crystal, space group, case, functional, remark, result
Ti3W4C7, R-3m, -, ML-GGA-PBEsol, -, total density of states (TDOS) at E_F 0.199 per eV per atom
KNaEuSbO5, P4/nmm, -, ML-r²SCAN, -, transverse sound velocity 2.87 km/s
Pt2Rh8V, P-1, -, ML-r²SCAN, -, maximum local magnetic moment 0.48 μ_B
BiAg3FeLaF18, C222, -, ML-r²SCAN, -, spacing of the two lowest conduction bands in the spin channel of the CBM 0.05 eV
Fe2K3I9, P-3m1, -, ML-r2SCAN+U+rVV10, -, spacing of the two lowest conduction bands in the spin channel of the CBM 0.03 eV
Sn2Pt8Nb, C2/m, -, ML-r²SCAN, -, imaginary part of the interband dielectric function at 3 eV 19.3
Pd5GeAs, P4/mmm, -, ML-r²SCAN, -, imaginary part of the interband dielectric function at 1.25 eV 35.9
Ca2Sr3Si, Immm, -, ML-r²SCAN, -, imaginary part of the interband dielectric function at 0.5 eV 42.9
β-BiKS2, -, -, ML-HSEsol, -, estimated smallest valence-to-conduction band separation at the same k-point 2.45 eV
PuTaCsO6, C2/m, -, ML-r²SCAN, -, electron density-of-states effective mass 4.7 mₑ
SnBeP2, I-42d, -, ML-r²SCAN, -, highest polar LO phonon frequency 575 1/cm
Zr4CdO9, P-6c2, -, ML-r²SCAN, -, elastic constant C12 164 GPa
CoLaO, P4/nmm, -, ML-r2SCAN+rVV10, -, cohesive energy per atom 5.85 eV atom⁻¹
Sc4As2PbO4, C2/m, -, ML-r²SCAN, -, minimum phonon thermal conductivity 0.91 W/mK
Mo(100) (Im-3m)/CdSe(11-20) (P63mc) Schottky contact, -, -, ML-r2SCAN+rVV10 with HSE06 band edges, this method failed a lab check, φ_Bp 1.61 eV
Nb2SnO4, C2/c, -, ML-r²SCAN, -, ħω of the lowest plasmon 5.5 eV
ErTiB4, Pbam, -, ML-r²SCAN, -, average imaginary part of the interband relative permittivity (800–2500 nm) 22.6
Tl2KCsCl8, I-4, -, ML-r2SCAN+rVV10, -, in-plane (ab) electron effective mass 0.81 mₑ
Cu2ZnV3SiTe3, P42mc, -, ML-r²SCAN, -, total density of states (TDOS) at E_F 0.290 per eV per atom
BiPoCl, P3m1, -, ML-r2SCAN+rVV10 shifted to the HSE06 gap, -, optical absorption edge at 1 μm⁻¹ (direct transitions only) 1.39 eV
Al21Si7SnSb3, P-4, at 300 K, ML-r²SCAN, -, median v_g (heat carriers) 3.05 km/s
Sn2AlAu3, Pm, -, ML-r²SCAN, -, figure of merit ρ_0λ 11.2 ×10⁻¹⁶ Ω m²
C2HN3PbS, C2/m, -, ML-r2SCAN+rVV10, -, estimated ∂E_g/∂(ln V) 1.44 eV